ML-r²SCAN predicts that a neutral vacant copper site (Va_{Cu}) in cubic Li2CuSi (No. 216) (Cu-rich) has a formation enthalpy of 1.12 eV.
ML-r2SCAN+rVV10 predicts that a neutral vacant sulfur site (Va_{S}) in monoclinic LuCuS2 (No. 14) (S-rich) has a formation enthalpy of 3.75 eV.
ML-r²SCAN predicts that a neutral Au vacancy in W5AuBi (P-4m2) (Au-rich) has a formation enthalpy of 1.36 eV.
ML-r²SCAN gives a neutral vacant rhodium site (Va_{Rh}) in cubic Rh3Ge (No. 225) (Rh-rich) a formation enthalpy of 0.31 eV.
ML-r2SCAN+rVV10 gives a neutral vacant hydrogen site (Va_{H}) in triclinic C20H20Pd6O4AsS12 (No. 2) (H-rich) a formation enthalpy of 1.52 eV.
ML-r²SCAN gives a neutral vacant oxygen site (Va_{O}) in triclinic CAs2O5 (No. 1) (O-rich) a formation enthalpy of 2.62 eV.
ML-r²SCAN predicts that a neutral Al vacancy in Ru2GaAl (P4/mmm) (Al-rich) has a formation enthalpy of 4.05 eV.
ML-r²SCAN predicts that a neutral W vacancy in WC (P-6m2) (W-rich) has a formation enthalpy of 6.46 eV.
ML-r2SCAN+rVV10 predicts that a neutral vacant sulfur site (Va_{S}) in orthorhombic SrLaCuTe2S (No. 63) (S-rich) has a formation enthalpy of 4.49 eV.
ML-r²SCAN predicts that a neutral O vacancy in Mg7In3O14 (P21) (O-rich) has a formation enthalpy of -0.20 eV.
ML-r²SCAN predicts that a neutral vacant copper site (Va_{Cu}) in orthorhombic RhCuS (No. 63) (Cu-rich) has a formation enthalpy of 0.31 eV.
ML-r2SCAN+rVV10 predicts that a neutral vacant germanium site (Va_{Ge}) in tetragonal Y5GeAs4 (No. 87) (Ge-rich) has a formation enthalpy of 1.06 eV.
ML-PBEsol gives a neutral vacant gallium site (Va_{Ga}) in rhombohedral Pd2GaSn3 (No. 166) (Ga-rich) a formation enthalpy of 0.67 eV.
ML-r2SCANh gives a neutral O vacancy in Na17Fe5O16 (Cm) (O-rich) a formation enthalpy of 4.31 eV.
ML-r²SCAN predicts that a neutral vacant antimony site (Va_{Sb}) in tetragonal ZrNi5Sb (No. 123) (Sb-rich) has a formation enthalpy of 2.20 eV.
ML-r2SCAN+rVV10 gives a neutral vacant potassium site (Va_{K}) in rhombohedral KNa2PuI6 (No. 146) (K-rich) a formation enthalpy of 3.62 eV.
ML-r²SCAN predicts that a neutral vacant silver site (Va_{Ag}) in hexagonal DyAgBi (No. 186) (Ag-rich) has a formation enthalpy of -0.09 eV.
ML-r2SCAN+rVV10 predicts that a neutral S vacancy in RaS2 (C2/c) (S-rich) has a formation enthalpy of 0.97 eV.
ML-r²SCAN gives a neutral vacant tellurium site (Va_{Te}) in monoclinic RaTeO3 (No. 14) (Te-rich) a formation enthalpy of 5.05 eV.
ML-r2SCAN+rVV10 predicts that a neutral vacant lithium site (Va_{Li}) in orthorhombic La3LiSb2S2 (No. 24) (Li-rich) has a formation enthalpy of 1.59 eV.
ML-r²SCAN gives a neutral vacant holmium site (Va_{Ho}) in monoclinic GdHoBi2O6 (No. 4) (Ho-rich) a formation enthalpy of 12.21 eV.
ML-r²SCAN predicts that a neutral O vacancy in SrNb3O6 (Immm) (O-rich) has a formation enthalpy of 5.75 eV.
ML-r²SCAN gives a neutral vacant germanium site (Va_{Ge}) in orthorhombic Pt3Ge (No. 62) (Ge-rich) a formation enthalpy of 1.72 eV.
ML-r2SCAN+rVV10 predicts that a neutral vacant sulfur site (Va_{S}) in trigonal HfS2 (No. 164) (S-rich) has a formation enthalpy of 4.15 eV.